Estimates for ideal, clean interfaces

{"formula": "Fm3̄m PrH₂(111)/P2/c LuTaO₄(010) interface", "xc": "ML-r2SCAN+rVV10", "remark": "this method failed a lab check: work of separation", "W_sep [J/m2]": 1.03}